Surrogate-model predictions for real and hypothetical materials (not first-principles results):

* crystalline Ta₃Be–a-Al₂O₃ interface, interfacial oxygen 4.5 nm⁻²: ML-r2SCAN (remark: a learned potential made the glass; this method failed a lab check) effective work function 3.94 eV
* LuPt–a-HfO₂ interface: ML-r2SCAN (remark: a learned potential made the glass; this method failed a lab check) effective work function 3.53 eV
* InTi on amorphous Al2O3: ML-r2SCAN (remark: a learned potential made the glass; this method failed a lab check) effective work function 3.98 eV
* Ni3Mn on amorphous Al2O3 with 7 O/nm² between them: ML-r2SCAN (remark: a learned potential made the glass; this method failed a lab check) effective work function 5.81 eV
* crystalline Ru₃Ir–a-ZrO₂ interface: ML-r2SCAN (remark: a learned potential made the glass; this method failed a lab check) effective work function 4.67 eV
* Ca₃Au–a-HfO₂ interface: ML-r2SCAN (remark: a learned potential made the glass; this method failed a lab check) effective work function 3.26 eV
* crystalline Ni₃Pt–a-Al₂O₃ interface, interfacial oxygen 7 nm⁻²: ML-r2SCAN (remark: a learned potential made the glass; this method failed a lab check) effective work function 6.40 eV
* Bi₃Mn–a-Al₂O₃ interface, interfacial oxygen 7 nm⁻²: ML-r2SCAN (remark: a learned potential made the glass; this method failed a lab check) effective work function 5.18 eV